Estimates, from a fitted model

Columns: ML-estimated energy gap [eV]; ML-estimated static dielectric constant ε_s; ML-estimated shear modulus [GPa]
Nd3GaS6 (Cmc21) = 2.66 16 32
SrCeTe3 = 1.17 16 18
Cd3(SeI)2 = 2.40 10 10
Rb3P5O14 = 7.20 5.4 19
RbTmSiS4 = 3.54 10 16
KLu7S11 = 2.36 14 29
SrHf0.05C0.95O3 = 6.25 9 31
Ir0.6Co0.4O2 = 0.68 14 80
Na2CrS4 = 1.58 9 9
AlCoSnO4 = 2.76 11 68
Rb0.85Cs0.15Nb3Se2O12 = 3.47 33 32
Dy0.94Lu0.06VO4 = 3.71 11 53
SbBaSe3 = 1.38 25 15
Nb3Cu5HO13 = 2.50 15 43
Hg0.94Bi0.06Se = 0.85 30 14
K2GdTa5O15 = 4.06 38 70
Ca4AlSbRuO10 = 1.83 15 61
Bi0.98Na0.02FeO3 = 2.23 42 43
KZn2FeBr2O3 = 3.05 7.1 14
Nd2S0.9Se0.1O2 = 4.05 15 57
BaPd3O4 = 0.41 14 51
Sr3La2P0.2As3.8S16 = 2.57 12 17
CuGa0.2In0.8Te2 = 1.05 12 21
CoCl1.98Pd0.02 = 3.84 5.2 12
Ge0.2O0.8 = 4.56 4.5 16
Y4BiGaSe9 (Aea2, No. 41) = 1.47 21 26
Co2Fe2O5 = 1.76 16 62
KTaSnS5 = 1.66 22 15
Pb0.1Ga1.9O3 = 4.64 14 76
MgRh1.85Ti0.15O4 = 2.09 10 57
Ba3Ni0.98Mg0.02Ta2O9 (P-3m1, No. 164) = 3.86 24 90
K1.8Rb0.2PdBr6 = 1.59 8 6.5